CsSrClBr4 (P21/m, #11) by ML-HSE -> predicted bandgap 3.10 eV